Within ML-DFT-r2SCAN, Ni3Sc4 (space group Pm-3n) is found to have an electronic density of states at the Fermi level N(EF) of 0.73 per eV per atom.
Within ML-DFT-r2SCAN, AlZn4Sr2Si3 (space group P-4m2) is found to have an electronic density of states at the Fermi level N(EF) of 0.200 per eV per atom.
Within ML-DFT-r2SCAN, Hf3Pd2CuAu3 (space group P-62m) is found to have an electronic density of states at the Fermi level N(EF) of 0.469 per eV per atom.
Within ML-DFT-r2SCAN, WNb2Ge6 (space group C222) is found to have an electronic density of states at the Fermi level N(EF) of 0.318 per eV per atom.
Within ML-DFT-r2SCAN, Cu3Ni6Y2 (space group R3m) is found to have an electronic density of states at the Fermi level N(EF) of 0.675 per eV per atom.
Within ML-DFT-r2SCAN, Ir3TiLa2Si4 (space group R-3m) is found to have an electronic density of states at the Fermi level N(EF) of 0.628 per eV per atom.
Within ML-DFT-r2SCAN, SVZnSn (space group F-43m) is found to have an electronic density of states at the Fermi level N(EF) of 0.321 per eV per atom.
AlZn2Au2 (space group C2/m) was studied in ML-DFT-r2SCAN, where its electronic density of states at the Fermi level N(EF) equals 0.234 per eV per atom.
ordered ScMg0.5Zn1.5 (space group P4/mmm) was studied in ML-DFT-r2SCAN, where its electronic density of states at the Fermi level N(EF) equals 0.560 per eV per atom.
MoTi2Si2 (space group P4/mbm) was studied in ML-DFT-r2SCAN, where its electronic density of states at the Fermi level N(EF) equals 0.296 per eV per atom.
Rh2Mg3As4 (space group C2/m) was studied in ML-DFT-r2SCAN, where its electronic density of states at the Fermi level N(EF) equals 0.334 per eV per atom.
Within ML-r2SCAN+rVV10, Sr2RhPd3Sb4 (space group Pm-3m) is found to have an electronic density of states at the Fermi level N(EF) of 0.493 per eV per atom.
Within ML-DFT-r2SCAN, Ba2TiPd4Sb3 (space group P-4m2) is found to have an electronic density of states at the Fermi level N(EF) of 0.547 per eV per atom.
Within ML-DFT-r2SCAN, Zn3Rh4Sr2Si (space group P-4m2) is found to have an electronic density of states at the Fermi level N(EF) of 0.352 per eV per atom.
Within ML-DFT-r2SCAN, Rh3Sn2Zn6Ti3S6 (space group Pccm) is found to have an electronic density of states at the Fermi level N(EF) of 0.272 per eV per atom.
Within ML-DFT-r2SCAN, Bi2Pd12Sn7 (space group P-3) is found to have an electronic density of states at the Fermi level N(EF) of 0.343 per eV per atom.
Within ML-DFT-r2SCAN, Sn4Al3PdBa2 (space group P-4m2) is found to have an electronic density of states at the Fermi level N(EF) of 0.328 per eV per atom.
Within ML-DFT-r2SCAN, Pt2PdY2 (space group P4/mbm) is found to have an electronic density of states at the Fermi level N(EF) of 0.483 per eV per atom.
Within ML-r2SCAN+rVV10, Ca5C2Se (space group Cm) is found to have an electronic density of states at the Fermi level N(EF) of 0.522 per eV per atom.
AlZn5Fe6 (space group Cmmm) was studied in ML-DFT-r2SCAN, where its electronic density of states at the Fermi level N(EF) equals 0.411 per eV per atom.
Ru3Ti2Ge (space group C2/m) was studied in ML-DFT-r2SCAN, where its electronic density of states at the Fermi level N(EF) equals 0.092 per eV per atom.
Ti2Ni2Pd (space group P4/mbm) was studied in ML-DFT-r2SCAN, where its electronic density of states at the Fermi level N(EF) equals 0.660 per eV per atom.
Within ML-r2SCAN+rVV10, ordered NiS1.5Se0.5 (space group C2/m) is found to have an electronic density of states at the Fermi level N(EF) of 0.352 per eV per atom.
Within ML-DFT-r2SCAN, CaInBi2 (space group Cmcm) is found to have an electronic density of states at the Fermi level N(EF) of 0.415 per eV per atom.